At the ML-r2SCAN+rVV10 with HSE06 band edges level, a ZrTe(11-20)/SrAs(10-10) Schottky contact (remark: this method failed a lab check) shows an electron injection barrier of -0.08 eV.

According to ML-DFT (r2SCAN), Ca3InGa4O4 in P21/c has a G of 38.3 GPa.

At the ML-r2SCAN+rVV10 level, KLaSe7S in Cm, no. 8 (temp. 300 K) shows a lattice thermal conductivity κ_l in the absence of isotopic disorder of 0.52 W/(m K).

At the ML-r2SCAN+rVV10 level, KGaGeSe4 in I-4 shows a valence-band hole effective mass of 1.26 m_0.

At the ML-HSE06+SOC level, the interface of ZnTe with In0.625Ga0.375As0.625Sb0.375 grown on GaSb(001) (remark: this method failed a lab check) shows a conduction band offset (second layer relative to the first layer) of -1.31 eV.

According to ML-r2SCAN+rVV10, amorphous 49.3Al2O3–50.7ZrO2 (mol%) (remark: a learned potential made the glass) has a density ρ of 4.11 g/cm3.

At the ML-HSE06+SOC level, Hg0.0625Cd0.9375S/In0.6875Al0.3125As0.125P0.875 on Zn0.125Cd0.875Se(001) (remark: this method failed a lab check) shows a conduction band offset (second layer relative to the first layer) of 0.55 eV.

According to ML-DFT (r2SCAN), Al3GaIr9Pd3 in P4/m has a ΔE_f of -0.41 eV atom⁻¹.

At the ML-r2SCAN+U level, Ba3W2O9 in P63/mmc shows a clamped-ion dielectric permittivity ε(∞) of 4.00.

According to ML-HSE06+SOC, the interface of InP with Cd0.4375Mg0.5625S grown on InP(001) (remark: this method failed a lab check) has a valence band offset (first layer relative to the second layer) of 1.32 eV.

According to ML-DFT (r2SCAN), Mg2SnO4 in Cmc21 has a mean κ_lat at 300 K with no phonon–isotope scattering (r2SCAN phonon BTE) of 6.9 W/(m K).

According to ML-DFT (r2SCAN), Sc4Mn9Ni18 in Fd-3m, no. 227 has a G of 77 GPa.

At the ML-r2SCAN+rVV10 with HSE06 band edges level, Sn(100) bonded to rock salt-type MgO(110) shows an electron injection barrier of 2.94 eV.

According to ML-HSE06+SOC, the interface of AlP with In0.125Ga0.875As0.6875P0.3125 grown on GaP(001) (remark: this method failed a lab check) has a valence band offset (first layer relative to the second layer) of -1.20 eV.

According to ML-DFT (r2SCAN), the (211) surface of CaLa2Y2Al2SiTe12 in I41/acd has a surface energy σ of 0.42 J/m².

According to ML-DFT (r2SCAN), a (111)-oriented surface of LaPd2Ga2 in P4/nmm, no. 129 has a work function φ of 3.74 eV.

At the ML-DFT (r2SCAN) level, the (10-1) surface of Zn2Sn2NP3 in C2 shows a surface energy σ of 0.89 J/m².

According to ML-r2SCAN with hybrid band edges, Ge0.6B0.4O1.8 on InAs (remark: a learned potential made the glass; this method failed a lab check) has a CBO (barrier for electrons) of 3.28 eV.

According to ML-r2SCAN+rVV10, the (311) surface of AcOF in F-43m has a surface energy σ of 1.05 J/m².

According to ML-r2SCAN with HSE06's shift, amorphous La47Si45Ca8 oxide (remark: a learned potential made the glass; this method failed a lab check) has an estimated Tauc gap energy E_T of 6.16 eV.

According to ML-r2SCAN+rVV10, a-Ge29Si7S31Se33 (remark: a learned potential made the glass) has a density ρ of 3.46 g/cm3.

According to ML-DFT (r2SCAN), a (210)-oriented surface of RbOsO3N in Pnma, no. 62 has an ionization potential of 6.80 eV.

At the ML-r2SCAN+rVV10 level, amorphous 45.5Bi2O3–41.8GeO2–9TiO2–3.7Nb2O5 (mol%) (remark: a learned potential made the glass) shows a modulus of elasticity in tension of 54 GPa.

At the ML-DFT (r2SCAN) level, a neutral Ni vacancy in NiPd in P4/nmm, no. 129 (under nickel-rich conditions) shows a formation enthalpy of 1.21 eV.